Surrogate-model predictions

Crystal	Functional	Separation work [J m-2]
I4/mcm Nb5Si3(100) on P63/mmc Re(0001)	ML-r²SCAN+rVV10	4.5